# Values estimated by a neural network for materials that may not exist

| compound | symmetry | system | theory | migration barrier [eV] |
|---|---|---|---|---|
| FeRh3 | I4/mmm | Rh vacancy hopping, path: the easiest | ML-r²SCAN on a learned potential's paths | 1.69 |
| Sr2Zn3O5 | Cmmm | Sr vacancy hopping, ion charge: 2, path: the easiest | ML-r²SCAN on a learned potential's paths | 1.94 |
| Pb2S5 | C2 | S vacancy hopping, ion charge: -2, path: the easiest | ML-r²SCAN+rVV10 on a learned potential's paths | 0.60 |
| Nb6Si5 | Ccce | Nb vacancy hopping, path: the easiest | ML-r²SCAN on a learned potential's paths | 2.63 |
| Er2ZnS4 | Fd-3m | migration of the Zn interstitial, ion charge: 2, path: the easiest | ML-r²SCAN on a learned potential's paths | 0.82 |
| BaSi2S2N2 | Pbcn | Ba migration by the vacancy mechanism, charge: 2, path: the easiest | ML-r²SCAN on a learned potential's paths | 0.89 |
| BaLa3Te4 | P6122 | Ba migration by the vacancy mechanism, path: the easiest | ML-r²SCAN+rVV10 on a learned potential's paths | 1.34 |
| Ba2HfO4 | Pbam | Ba vacancy hopping, ion charge: 2, path: the easiest | ML-HSE06 on a learned potential's paths | 0.49 |
| Ba2AuScO6 | R-3m | O vacancy hopping, ion charge: -2, path: the easiest | ML-r²SCAN on a learned potential's paths | 1.03 |
| YAl3 | P63/mmc | migration of the Al interstitial, path: the easiest | ML-r²SCAN on a learned potential's paths | 0.34 |
| NdTmO2Te | Pmn21 | migration of the O interstitial, ion charge: -2, path: the easiest | ML-r²SCAN on a learned potential's paths | 0.50 |
| BaBi3O4SeI | Pmn21 | O vacancy hopping, ion charge: -2, path: the easiest | ML-r²SCAN on a learned potential's paths | 0.42 |